Machine-learning estimates, not calculations

1. zinc-blende GaP, Be-on-Ga substitution with a single Si atom replacing Ga as its nearest neighbour: ML-predicted HSE06 binding energy for all-neutral constituents 2.58 eV
2. In0.5Ga0.5As, with In and Ga in alternate (001) planes (the real alloy is mostly random), nearest-neighbour configuration of the Cu-on-In substitution and C on the In sublattice: estimated HSE06 binding energy (positive if they attract) (C_In(+1) + Cu_In(-2) → C_In–Cu_In(-1)) 0.57 eV
3. h-BN, nearest-neighbour configuration of Ti at a site normally held by B and the C_i defect: estimated HSE06 binding energy (positive if they attract) (Ti_B(+1) + C_i(0) → Ti_B–C_i(+1)) 1.23 eV
4. zinc-blende InP, extra, interstitial F atom beside Cu on the In site: surrogate HSE06 neutral-state association energy 0.99 eV
5. wurtzite BeO, nearest-neighbour pair of Mg on the Be sublattice and Si at a site normally held by O: surrogate HSE06 pair binding energy at total charge -2 0.81 eV
6. monoclinic HfO2 in P21/c, Sr at a Hf site next to interstitial Co: ML-estimated HSE06 binding energy (attraction positive) for Sr_Hf(-2) + Co_i(+1) → Sr_Hf–Co_i(-1) 0.82 eV
7. beta-Ga2O3 in C2/m, Ca on Ga's site next to a vacancy of Ga: ML-estimated HSE06 complex binding energy for total charge -2 0.02 eV
8. α-quartz SiO2 in P3221, Fe interstitial beside a Cr_i interstitial: ML-estimated HSE06 neutral binding energy 0.77 eV
9. wurtzite GaN in P63mc, Ti_Ga-O_i pair: ML-HSE06 charge-neutral pair binding energy 0.93 eV
10. rhombohedral LaAlO3, In on Al's site next to interstitial Ni: surrogate HSE06 pair binding energy (In_Al(0) + Ni_i(+4) → In_Al–Ni_i(+4)) 0.15 eV
11. wurtzite AlN, Hf on Al's site next to interstitial K: ML-estimated HSE06 binding energy (positive if they attract) (Hf_Al(-1) + K_i(+1) → Hf_Al–K_i(0)) 1.26 eV
12. wurtzite ZnO in P63mc, Cr at an interstitial site immediately neighbouring an interstitial Be atom: ML-estimated HSE06 defect-pair binding energy for Be_i(+2) + Cr_i(+1) → Be_i–Cr_i(+3) -0.71 eV
13. zinc-blende SiC, vacant Si site as a nearest neighbour of substitutional Lu on the C site: ML-predicted HSE06 complex binding energy for total charge 0 5.39 eV
14. diamond cubic Si in Fd-3m, Sn on Si's site next to interstitial vanadium (V, which isn't a vacancy): ML-HSE06 hybrid DFT binding energy of the complex (energy cost of separating the pair) for Sn_Si (q = 0) + vanadium_i (q = +2) ⇌ (Sn_Si–vanadium_i) (q = +2) 0.13 eV
15. alpha-Al2O3, complex of Nb substituting for Al and the Al vacancy: ML-HSE06 binding energy with the Fermi level at mid-gap 2.83 eV
16. zinc-blende AlAs in F-43m, substitutional Zn on the Al sublattice beside a Sc_Al substitution: surrogate HSE06 binding energy when E_F lies at the valence band's top 0.05 eV
17. crystalline InGaZnO4, with Ga and Zn ordered in rows, Sn on Zn's site next to interstitial In: ML-predicted HSE06 binding energy in the neutral charge state 0.18 eV
18. MgO in Fm-3m, nearest-neighbor pair of a K_i interstitial and interstitial C: ML-HSE06 binding energy (attraction positive) for C_i(+2) + K_i(+1) → C_i–K_i(+3) -0.45 eV
19. rutile GeO2, Cu in place of one Ge atom next to interstitial Ni: ML-HSE06 binding energy (positive if they attract) (Cu_Ge(-2) + Ni_i(+2) → Cu_Ge–Ni_i(0)) 2.76 eV
20. ZB GaAs, chromium atom at an interstitial site beside an As_i interstitial: estimated HSE06 binding energy evaluated at mid-gap 0.98 eV
21. SiGe, ordered as zinc blende (the real alloy is random), Se at a site normally held by Si directly beside a single C interstitial: ML-predicted HSE06 binding energy of the 0 complex 1.6 eV
22. cubic Y2O3 in Ia-3, interstitial Be next to interstitial O: ML-HSE06 binding energy of the pair in charge state 0 1.57 eV
23. HfSiO4 in I41/amd, Fe_Hf-Ge_Si pair: estimated HSE06 stabilization energy of the pair in Fe_Hf(+1) + Ge_Si(0) → Fe_Hf–Ge_Si(+1) 0.09 eV
24. Hf0.5Zr0.5O2 in hafnia's polar orthorhombic form, with Hf and Zr in alternate (001) planes, one Si atom in place of a host Hf atom and Sb at a site normally held by Hf on neighbouring sites: ML-estimated HSE06 binding energy when E_F lies at the conduction band's bottom -0.8 eV
25. rutile TiO2, S substituting for O and the C interstitial side by side: surrogate HSE06 complex binding energy with E_F at the host's own trapped hole's level -3.33 eV
26. bulk 2H-WSe2, complex of niobium in place of one tungsten atom and silicon on the tungsten site: ML-predicted HSE06 charge-conserving binding energy for Nb_W(-1) + Si_W(0) → Nb_W–Si_W(-1) 0 eV
27. 2H-MoS2, Ni on Mo's site next to Si on Mo's site: estimated HSE06 binding energy (positive if they attract) (Ni_Mo(-1) + Si_Mo(-2) → Ni_Mo–Si_Mo(-3)) -0.38 eV
28. monoclinic ZrO2 in P21/c, Ti at a site normally held by Zr with a single C interstitial as its nearest neighbour: ML-HSE06 complex binding energy, Ti_Zr(-1) + C_i(-2) → Ti_Zr–C_i(-3) 0.08 eV
29. zinc-blende CdTe in F-43m, Ag on Cd's site next to Sc on Cd's site: surrogate HSE06 binding energy at E_F = the valence band's top 0.14 eV
30. beta-Si3N4 in P63/m, P occupying one Si site with Se on the N sublattice as its nearest neighbour: ML-HSE06 pair binding energy (P_Si(-1) + Se_N(+1) → P_Si–Se_N(0)) 2.08 eV
31. antiferrodistortive SrTiO3, one Ta atom in place of a host Sr atom immediately neighbouring the Sc_Sr substitutional defect: ML-predicted HSE06 binding energy (attraction positive) for Sc_Sr(0) + Ta_Sr(+1) → Sc_Sr–Ta_Sr(+1) -0.03 eV
32. cubic Sc2O3 in Ia-3, Al in place of one Sc atom next to a Hf atom occupying a Sc site: estimated HSE06 binding energy (attraction positive) for Al_Sc(0) + Hf_Sc(-1) → Al_Sc–Hf_Sc(-1) 0.24 eV